{"compound": "ordered BaSe0.5S0.5", "space_group": "R-3m, rhombohedral", "method": "ML-r²SCAN+rVV10", "m_h [m_e]": 0.98}
{"compound": "Ni(111)/monolayer GaTe", "method": "ML-r²SCAN+rVV10", "ideal work of separation (unrelaxed) [J m-2]": 1.14}
{"compound": "In2AlO4", "space_group": "P4/mmm", "system": "In on O's site, in the growth that favours it most", "method": "ML-r²SCAN with HSE06 band edges", "remark": "further charges may be stable", "formation energy with the Fermi level at midgap [eV]": 3.41}
{"compound": "amorphous germanium-antimony-tellurium (8 at.% Ge, 43 at.% Sb and 49 at.% Te)", "method": "ML-r²SCAN with HSE06's shift", "remark": "a learned potential made the glass; this method failed a lab check", "estimated Tauc-plot optical bandgap [eV]": 0.51}
{"compound": "C12H11ClN4O4", "space_group": "P1, triclinic", "method": "ML-r²SCAN+rVV10", "m_h [m_e]": 9.0}
{"compound": "Ba15CuO16", "space_group": "I4_1/amd, tetragonal", "method": "ML-DFT (r2SCAN)", "clamped-ion dielectric permittivity ε(∞)": 4.09}
{"compound": "Zr2WSe7", "space_group": "P3m1, trigonal", "method": "ML-r²SCAN+rVV10", "ω_p [eV]": 0.76}
{"compound": "Mg3CdSe4", "space_group": "P-43m", "system": "Cd on Se's site", "method": "ML-hybrid DFT (HSE06)", "remark": "further charges may be stable", "(0/-1) thermodynamic transition level above the valence band edge [eV]": 3.13}
{"compound": "NaF(110)/Cu(001) interface", "method": "ML-r²SCAN+rVV10", "remark": "this method failed a lab check", "interfacial work of separation [J m-2]": 0.57}
{"compound": "PaHTeSe", "space_group": "R3m, rhombohedral", "method": "ML-r²SCAN+rVV10", "m_h [m_e]": 1.10}
{"compound": "Nb2W2O11", "space_group": "R-3m, rhombohedral", "method": "ML-r²SCAN+D4", "estimated E_gap [eV]": 2.66}
{"compound": "KTaxSb1−xO3 (x = 0.25)/KTaxSb1−xO3 (x = 0.75) heterostructure grown on BaTiO3(001)", "method": "an ML model of a dielectric-dependent hybrid with spin–orbit coupling", "remark": "this method failed a lab check", "valence band offset (KTa0.25Sb0.75O3 relative to KTa0.75Sb0.25O3) [eV]": -0.08}
{"compound": "monolayer phosphorene on Sb(0001)", "method": "ML-r²SCAN+rVV10", "ideal work of separation (unrelaxed) [J m-2]": 0.31}
{"compound": "a-Al2O3 with a GaZn metal gate", "method": "ML-DFT (r2SCAN)", "remark": "a learned potential made the glass; this method failed a lab check", "Φ_m,eff [eV]": 3.88}
{"compound": "AlF3(01−12)/Ni(111) interface", "method": "ML-r²SCAN+rVV10 with HSE06 band edges", "n-type SBH [eV]": 2.17}
{"compound": "CaMn4In2As2Rh8", "space_group": "P3m1", "system": "neutral Ca vacancy, Ca-rich", "method": "ML-DFT (r2SCAN)", "E_form [eV]": 2.80}
{"compound": "GaN(0001)–Cd interface", "method": "ML-DFT (r2SCAN)", "γ_int [J m-2]": 1.23}
{"compound": "AlGaN2(0001)–VP4 interface", "method": "ML-r²SCAN with HSE06 band edges", "remark": "this method failed a lab check", "n-type SBH [eV]": 1.38}
{"compound": "TlFeIrO6", "space_group": "P312, trigonal", "method": "ML-r²SCAN+U", "remark": "without LO-TO splitting", "highest optical phonon frequency at Γ [1/cm]": 668}
{"compound": "TlAlF6", "space_group": "P-31c", "method": "ML-DFT (r2SCAN)", "electron effective mass m* [m_e]": 0.68}
{"compound": "amorphous Zr11.4Ti11La6.9Hf5.2O65.5", "method": "ML-r²SCAN+rVV10", "remark": "a learned potential made the glass", "formation energy relative to the pure elements [eV per atom]": -3.62}
{"compound": "Mg2In2O5", "space_group": "R3m", "system": "(11-23) surface, from the bulk band edges", "method": "ML-hybrid DFT (HSE06)", "ionisation energy [eV]": 6.51}
{"compound": "amorphous Si56Hf31Zr13 oxide", "method": "ML-DFT (r2SCAN)", "remark": "a learned potential made the glass", "ε_s": 8.4}
{"compound": "CdPbSbP", "space_group": "Cc", "system": "(101) surface", "method": "ML-r²SCAN+rVV10", "surface energy γ [J m-2]": 0.54}